Estimates from a network trained on simulations for possibly hypothetical materials (not calculations):

Task: estimate the ML-HSE06 with spin–orbit coupling result for In0.1875Al0.8125N/Al0.4375Ga0.5625N on In0.0625Al0.6875Ga0.25N(0001) (remark: this method failed a lab check).
Answer: hole barrier from the first layer into the second 0.03 eV

Task: estimate the ML-HSE06 with spin–orbit coupling result for InAs0.875Sb0.125/In0.75Al0.25As0.5P0.5 on AlP0.5625Sb0.4375(001) (remark: this method failed a lab check).
Answer: hole barrier from the first layer into the second 0.68 eV

Q: What does ML-HSE06 with spin–orbit coupling give for the AlAsSb (Sb fraction 0.125)/AlAsSb (Sb fraction 0.4375) heterojunction on In₀.₆₂₅Al₀.₃₇₅As(001) (remark: this method failed a lab check)?
A: The hole barrier from the first layer into the second is -0.16 eV.

Q: What does ML-HSE06 with spin–orbit coupling give for the InAlAs (In fraction 0.375)/InAlAs (In fraction 0.6875) heterojunction on AlAs₀.₅₅Sb₀.₄₅(001) (remark: this method failed a lab check)?
A: The hole barrier from the first layer into the second is -0.16 eV.

Q: What does ML-HSE06 with spin–orbit coupling give for Al0.8125Ga0.1875P/Al0.4375Ga0.5625As on GaP(001) (remark: this method failed a lab check)?
A: The hole barrier from the first layer into the second is -0.95 eV.

Task: estimate the ML-HSE06 with spin–orbit coupling result for the ZnSeTe (Te fraction 0.3125)/AlGaAs (Al fraction 0.875) heterojunction on InP(001) (remark: this method failed a lab check).
Answer: hole barrier from the first layer into the second -0.16 eV

Task: estimate the ML-HSE06 with spin–orbit coupling result for the CdTe/Hg₀.₃₇₅Cd₀.₆₂₅S₀.₂₅Te₀.₇₅ heterojunction on In₀.₈₁₂₅Al₀.₁₈₇₅Sb(001) (remark: this method failed a lab check).
Answer: hole barrier from the first layer into the second -0.10 eV

Task: estimate the ML-HSE06 with spin–orbit coupling result for the AlGaAs (Al fraction 0.4375)/In₀.₇₅Al₀.₁₈₇₅Ga₀.₀₆₂₅As heterojunction on Ge(001) (remark: this method failed a lab check).
Answer: hole barrier from the first layer into the second -0.37 eV

Q: What does ML-HSE06 with spin–orbit coupling give for the GaAs/In₀.₂₅Al₀.₅₆₂₅Ga₀.₁₈₇₅P heterojunction on AlAs₀.₈₁₂₅P₀.₁₈₇₅(001) (remark: this method failed a lab check)?
A: The hole barrier from the first layer into the second is 0.77 eV.

Task: estimate the ML-HSE06 with spin–orbit coupling result for AlAs/Si0.96875Sn0.03125 on InP(001) (remark: this method failed a lab check).
Answer: hole barrier from the first layer into the second -0.51 eV

Q: What does ML-HSE06 with spin–orbit coupling give for the InAsSb (Sb fraction 0.125)/InAlP (In fraction 0.75) heterojunction on GaSb(001) (remark: this method failed a lab check)?
A: The hole barrier from the first layer into the second is 0.40 eV.

Task: estimate the ML-HSE06 with spin–orbit coupling result for the AlAsSb (Sb fraction 0.875)/AlSb heterojunction on InAs₀.₆₈₇₅P₀.₃₁₂₅(110) (remark: this method failed a lab check).
Answer: hole barrier from the first layer into the second -0.12 eV

Q: What does ML-HSE06 with spin–orbit coupling give for the InP/GaAsSb (Sb fraction 0.5) heterojunction on InAs(001) (remark: this method failed a lab check)?
A: The hole barrier from the first layer into the second is -0.70 eV.

Q: What does ML-HSE06 with spin–orbit coupling give for the In₀.₃₁₂₅Ga₀.₆₈₇₅As₀.₅Sb₀.₅/InAsP (P fraction 0.875) heterojunction on InP(001) (remark: this method failed a lab check)?
A: The hole barrier from the first layer into the second is 0.86 eV.

Task: estimate the ML-HSE06 with spin–orbit coupling result for InAs/InAs0.75Sb0.25 on InAs0.8125Sb0.1875(001) (remark: this method failed a lab check).
Answer: hole barrier from the first layer into the second -0.20 eV

Task: estimate the ML-HSE06 with spin–orbit coupling result for the In₀.₃₇₅Al₀.₆₂₅As₀.₇₅P₀.₂₅/AlAsSb (Sb fraction 0.375) heterojunction on GaAs(001) (remark: this method failed a lab check).
Answer: hole barrier from the first layer into the second -0.48 eV